# Machine-learning estimates for real and hypothetical materials (not calculations)

With ML-r2SCAN shifted to the HSE06 gap, we obtain for CsO₈W₂Y (P3̄m1, #164) a lowest photon energy with direct absorption coefficient α_dir ≥ 10 μm⁻¹ of 6.54 eV.
Calculations on O₈SnSr₄W (C2/m, #12) with ML-r2SCAN+U shifted to the HSE06 gap yield a lowest photon energy with direct absorption coefficient α_dir ≥ 10 μm⁻¹ of 2.99 eV.
Calculations on K3La3HfS8 (R-3m) with ML-r2SCAN+rVV10 shifted to the HSE06 gap yield a lowest photon energy with direct absorption coefficient α_dir ≥ 10 μm⁻¹ of 3.72 eV.
Calculations on Zn2Ge3O8 (R-3m) with ML-r2SCAN shifted to the HSE06 gap yield a lowest photon energy with direct absorption coefficient α_dir ≥ 10 μm⁻¹ of 5.67 eV.
With ML-r2SCAN+U shifted to the HSE06 gap, we obtain for CoCuO₆Y₂ (P2₁/c, #14) a lowest photon energy with direct absorption coefficient α_dir ≥ 10 μm⁻¹ of 2.26 eV.
With ML-r2SCAN shifted to the HSE06 gap, we obtain for Li₆Mo₁₀S₃₃ (P1̄, #2) a lowest photon energy with direct absorption coefficient α_dir ≥ 10 μm⁻¹ of 2.44 eV.
With ML-r2SCAN shifted to the HSE06 gap, we obtain for Cl₃Cs₂Fr (Immm, #71) a lowest photon energy with direct absorption coefficient α_dir ≥ 10 μm⁻¹ of 6.75 eV.
Calculations on TiAlSe3 (Pnma) with ML-r2SCAN+rVV10 shifted to the HSE06 gap yield a lowest photon energy with direct absorption coefficient α_dir ≥ 10 μm⁻¹ of 2.04 eV.